Surrogate-model predictions

crystal; functional; work per unit area to separate the interface into two free surfaces [J m-2]
rhombohedral GeSb2Te4(0001) deposited on t-HfO2(100); ML-estimated r2SCAN+rVV10; 0.45